Estimated by a model fitted to DFT

tetragonal HfSiS(001)/cubic BeSe(100) by surrogate r2SCAN+rVV10 (remark: this method failed a lab check: work of separation) → work of separation 1 J/m²
cubic Pd(100)/cubic YPt₂(110) by surrogate r2SCAN+rVV10 → work of separation 3.4 J/m²
tetragonal CuAl₂(110)/cubic TbZn(111) by surrogate r2SCAN+rVV10 → work of separation 2.9 J/m²
cubic SiGe(110)/cubic KMgH₃(110) by surrogate r2SCAN+rVV10 → work of separation 1.6 J/m²
orthorhombic CoGe₂(201)/tetragonal NbGa₃(001) by surrogate r2SCAN+rVV10 → work of separation 2.6 J/m²
Fm-3m LaH2(111) on P21/m Nb2Se3(10-1) by surrogate r2SCAN+rVV10 → work of separation 1.5 J/m²
tetragonal AgGaSe₂(101)/cubic AlSb(110) by surrogate r2SCAN+rVV10 → work of separation 0.7 J/m²
film of Co(0001) on MgF₂(110) by surrogate r2SCAN+rVV10 (remark: this method failed a lab check: a work of adhesion's change between two substrates) → work of separation 0.6 J/m²
TaN(112̄0) [P6̄2m]/cubic NbRh₃(110) by surrogate r2SCAN+rVV10 → work of separation 3.2 J/m²
Ni(001) on MoB2(10−14) (rhombohedral MoB2 structure) by surrogate r2SCAN+rVV10 (remark: this method has passed no lab check, and failed one on pairs that react) → work of separation 4.3 J/m²
cubic Pt(110)/tetragonal Hf₂Ge(101) by surrogate r2SCAN+rVV10 → work of separation 5.5 J/m²
orthorhombic Pd₃S(111)/orthorhombic BiTi₈O₇(010) by surrogate r2SCAN+rVV10 → work of separation 2.7 J/m²